Properties predicted by machine learning for known or invented materials (not simulated directly):

ML-HSE06 run on Tl2MoSe5I2Br5 (space group I4/m) finished: estimated bandgap = 1.7 eV